Estimates for ideal, clean interfaces

Nb(110)/Ti-terminated Ti3SiC2(0001) interface | ML-predicted r2SCAN+rVV10 (remark: this method has passed no lab check, and failed one on pairs that react) | work of separation: 4.44 J m⁻²
cubic YIr2(111) with a trigonal Ti6O(10-10) overlayer | ML-predicted r2SCAN+rVV10 | work of separation: 5.2 J m⁻²
bcc V(110) with a tetragonal CuAl2(101) overlayer | ML-predicted r2SCAN+rVV10 | work of separation: 3.69 J m⁻²
cubic K2Pt(110) with a trigonal BeF2(10-11) overlayer | ML-predicted r2SCAN+rVV10 | work of separation: 0.85 J m⁻²
C15 HfMo2(100) with a rock-salt HoS(100) overlayer | ML-predicted r2SCAN+rVV10 | work of separation: 2.54 J m⁻²
P63/mmc Nb2GaC(0001) on Cmcm Fe3Al2Si4(001) | ML-predicted r2SCAN+rVV10 | work of separation: 4.57 J m⁻²
Pnma LaBO3(101) on I-42d CuAlS2(110) | ML-predicted r2SCAN+rVV10 | work of separation: 0.86 J m⁻²
hexagonal PbI2(0001) with a tetragonal Pd4Se(100) overlayer | ML-predicted r2SCAN+rVV10 (remark: this method failed a lab check: work of separation) | work of separation: 0.91 J m⁻²
Be(0001) on MoSi2(110) (molybdenum disilicide structure) | ML-predicted r2SCAN+rVV10 (remark: this method has passed no lab check, and failed one on pairs that react) | work of separation: 2.81 J m⁻²
cubic Fe3O4(111) with a fcc Au(111) overlayer | ML-predicted r2SCAN+rVV10 | work of separation: 2.4 J m⁻²
Sr(001)/CaSnO3(001) interface | ML-predicted r2SCAN+rVV10 (remark: this method failed a lab check: a work of adhesion's change between two substrates) | work of separation: 2.34 J m⁻²
C15 PrMg2(110) with a cubic LaRu2(110) overlayer | ML-predicted r2SCAN+rVV10 | work of separation: 3.3 J m⁻²
Fm-3m Pd(110) on P21/c MoO2(100) | ML-predicted r2SCAN+rVV10 | work of separation: 1.88 J m⁻²
tetragonal SrWO4(112) with an orthorhombic Zr2Se(100) overlayer | ML-predicted r2SCAN+rVV10 (remark: this method failed a lab check: work of separation) | work of separation: 0.89 J m⁻²
hexagonal WSe2(0001) with a tetragonal Ba2SnO4(001) overlayer | ML-predicted r2SCAN+rVV10 | work of separation: 0.42 J m⁻²
tetragonal YSi2(001) with a hexagonal SrPd5(10-10) overlayer | ML-predicted r2SCAN+rVV10 | work of separation: 4.06 J m⁻²